Machine-learning estimates, not calculations

Compound  Symmetry  Case  Theory  Remark  Result
beta-Si3N4  -  scandium–zirconium defect pair (ScSi–ZrSi)  ML-estimated hybrid DFT (HSE06)  -  binding energy (positive if they attract) (Sc_Si(-1) + Zr_Si(-1) → Sc_Si–Zr_Si(-2)) -0.43 eV
baddeleyite (ZrO2)  -  titanium–titanium defect pair (TiZr–TiZr)  ML-hybrid DFT (HSE06)  shallow levels aren't counted  transition level above valence band (+2/+1) 0.25 eV
anatase TiO2  I4_1/amd  tantalum–hydrogen defect pair (Ta_Ti–H_i)  ML-estimated hybrid DFT (HSE06)  -  binding energy (positive if they attract) (Ta_Ti(+1) + H_i(+1) → Ta_Ti–H_i(+2)) -0.15 eV
α-quartz GeO2  P3_121  boron interstitial migration, singly negative  ML-estimated DFT (r2SCAN)  -  migration barrier 2.12 eV